V15B4As3S2 [C2/m] was studied in ML-r²SCAN, where its B0 equals 200 GPa.
Within ML-r²SCAN, Sc6Ir5Pd [Cmmm] is found to have a B0 of 169 GPa.